Formula & Symmetry & Method & Fermi velocity vF (rms) [×10⁵ m/s] \\
\hline
PdRh2Sb4 & C2/m & ML-r²SCAN & 6.11 \\
PdAg5Ti6 & C2/m & ML-r²SCAN & 2.78 \\
Mg2Ge5B2As & P4/mbm & ML-r²SCAN & 7.67 \\
CaIr2Y3 & Cmcm & ML-r²SCAN & 3.52 \\
Ba2Ga3Ge & P-6m2 & ML-r²SCAN & 4.44 \\
Sr5Sb3 & P63/mcm & ML-r²SCAN+rVV10 & 2.45 \\
LaOsSi2 & P2_1/m & ML-r²SCAN & 4.20 \\
Al7Ag8SnPd16 & P21 & ML-r²SCAN & 6.68 \\